Estimates from a network trained on simulations for real and hypothetical materials (not simulated directly).

## BaGe(PO4)2 (space group C2/m), interstitial F, in the growth that favours it most
ML-r2SCAN with HSE06 band edges results
remark: further charges may be stable
formation energy with Fermi level in mid gap: 1.66 eV

## LaZn on SiGe(001)
ML-r2SCAN with HSE06 band edges results
remark: this method failed a lab check
electron barrier: 0.33 eV

## CaMgS$_{4}$Si (space group Pnma, No. 62), Vac$_{S}^{0}$, at the S-rich extreme
ML-r2SCANh results
formation energy: 3.19 eV

## AsInPaTh (space group P$\bar{4}$, No. 81)
ML-r2SCAN+rVV10 results
formation energy: -0.73 eV/atom

## melt-quenched amorphous 52.4B$_{2}$O$_{3}$·41.3GeO$_{2}$·6.3P$_{2}$O$_{5}$
ML-r2SCAN with HSE06's shift results
remark: a learned potential made the glass; this method failed a lab check
predicted Tauc gap: 6.18 eV

## Yb7Ni4Sn13 (space group P4/m)
ML-r²SCAN results
shear modulus: 36.5 GPa

## As$_{4}$Ga$_{4}$SZn (space group R3m, No. 160), C$_{As}$, in the growth limit that most favours this defect
ML-r2SCAN with HSE06 band edges results
remark: further charges may be stable
formation energy with Fermi level in mid gap: 0.98 eV

## Ba$_{0.5}$Sr$_{0.5}$Sn$_{0.25}$Ge$_{0.75}$O$_{3}$/Ba$_{0.5}$Sr$_{0.5}$TiO$_{3}$ heterojunction grown on SrTiO$_{3}$(001)
an ML model of a dielectric-dependent hybrid+SOC results
remark: this method failed a lab check
hole barrier from the first layer into the second: -0.24 eV

## trigonal neodymium oxyselenide (0001)/monoclinic vanadium pentoxide (001) interface
ML-r2SCAN+rVV10 with HSE06 band edges results
remark: 4f levels left out
valence offset (film less substrate): 2.48 eV

## cubic palladium(100) on top of rhombohedral lithium cobalt oxide (10$\bar{1}$4), lattice match 2
ML-r2SCAN+rVV10 results
remark: this method failed a lab check
work of separation: 1.76 J/m²

## silica with a Re$_{3}$Os metal gate
ML-r²SCAN results
remark: a learned potential made the glass; this method failed a lab check
effective work function: 4.36 eV

## Ba$_{24}$N$_{4}$P$_{7}$S$_{3}$ (space group P$\bar{6}$, No. 174)
ML-r²SCAN results
bulk modulus: 27.4 GPa

## LiO$_{4}$TiY(100) surface (space group Pbcm, No. 57)
ML-r²SCAN results
ionization energy: 5.92 eV

## Cs$_2$MgAgAs (021) (space group Cmcm)
ML-r²SCAN results
work function: 1.66 eV

## Sc3Ga5O12 (space group Ia-3d), Se on O's site, in the growth that favours it most
ML-r2SCAN with HSE06 band edges results
remark: further charges may be stable
formation energy with Fermi level in mid gap: 2.89 eV

## AsBiS$_{2}$Te (space group P2$_{1}$, No. 4)
ML-r²SCAN results
electronic permittivity by r2SCAN: 12.7